{"formula": "tetragonal CoInP2Te", "sg": "P4/mmm, no. 123", "xc": "ML-r²SCAN+rVV10", "plasma frequency [eV]": 3.25}
{"formula": "tetragonal CaV4O9", "sg": "P4/n, no. 85", "case": "(001)-oriented surface, from the bulk band edges", "xc": "ML-HSE06 hybrid DFT", "ionization energy [eV]": 5.24}